Output of a DFT surrogate for possibly hypothetical materials:

With ML-DFT-r2SCAN, we obtain for the (011) surface plane of GdPd7Te12 (I222) an energy of adsorption of OOH (r²SCAN meta-GGA) of 3.61 eV.